Neural-network predictions for known or invented materials (not first-principles results).

ML-DFT-r2SCAN predicts that monoclinic La₂BeNb₂SiO₁₁ (P2₁/c) has an ε_elec from r2SCAN of 4.3.

ML-DFT-HSE06 predicts that LaScSi2O7 (C2) has an ion-clamped dielectric constant of 3.1.

ML-DFT-r2SCAN predicts that SrAu2SiSe4 (C2221) has an ion-clamped dielectric constant of 7.2.

ML-DFT-HSE06 predicts that triclinic Bi₂O(PO₄) (P1̄) has an ion-clamped dielectric constant of 4.7.

ML-DFT-r2SCAN predicts that trigonal ZnCrTeO₆ (P3̄1c) has an ε_elec from r2SCAN of 5.7.

ML-DFT-r2SCAN gives InNbWO7 (P-4m2) an ε_elec from r2SCAN of 4.8.

ML-DFT-HSE06 gives Rb3Ba2PaO6 (P1) an ion-clamped dielectric constant of 3.2.

ML-DFT-HSE06 predicts that monoclinic Co₂Ge₂O₇ (C2/m) has an ion-clamped dielectric constant of 4.3.

ML-DFT-HSE06 gives rhombohedral RbUO₂(VO₃)₃ (R3̄c) an ion-clamped dielectric constant of 3.2.

ML-DFT-HSE06 gives monoclinic La₂Te₂O₇ (C2/m) an ion-clamped dielectric constant of 3.6.

ML-DFT-HSE06 predicts that monoclinic cesium thallium antimonide Cs₂TlSb (P2₁/m) has an ion-clamped dielectric constant of 7.6.

ML-DFT-r2SCAN predicts that rhombohedral Na₆Mg₃(BO₃)₄ (R3c) has an ε_elec from r2SCAN of 2.4.